Estimates for ideal, clean interfaces

formula & functional & remark & result \\
\hline
Tc(10$\bar{1}$1) [P6$_{3}$/mmc]/WO$_{3}$(001) [P4/nmm] stack & surrogate r2SCAN+rVV10 & this method failed a lab check: work of separation & work of interfacial separation 1.65 J/m^2 \\
Fd-3m TiW(110) [bcc (110)] on P63/mmc Ru(10-10) & surrogate r2SCAN+rVV10 & - & work of interfacial separation 5.92 J/m^2 \\
PtSn(10$\bar{1}$1) [P6$_{3}$/mmc]/RhSi(100) [P2$_{1}$3] stack & surrogate r2SCAN+rVV10 & - & work of interfacial separation 2.49 J/m^2 \\
CoPt(001) [P4/mmm]/Na$_{3}$OCl(110) [Pm$\bar{3}$m] stack & surrogate r2SCAN+rVV10 & this method failed a lab check: work of separation & work of interfacial separation 0.67 J/m^2 \\
NbB$_{2}$(0001) [P6/mmm]/SiO$_{2}$(101) [P4$_{1}$2$_{1}$2] stack & surrogate r2SCAN+rVV10 & this method failed a lab check: work of separation & work of interfacial separation 2.64 J/m^2 \\
Ir$_{2}$P(111) [Fm$\bar{3}$m]/PtCoO$_{2}$(01$\bar{1}$2) [R$\bar{3}$m] stack & surrogate r2SCAN+rVV10 & - & work of interfacial separation 2.28 J/m^2 \\
Cu(001)/WSi$_{2}$(110) (molybdenum disilicide type) stack & surrogate r2SCAN+rVV10 & this method has passed no lab check, and failed one on pairs that react & work of separation (WoS) 3.44 J/m^2 \\
I41/amd TiO2(112) on Pm-3m KMgH3(110) & surrogate r2SCAN+rVV10 & - & work of interfacial separation 1.11 J/m^2 \\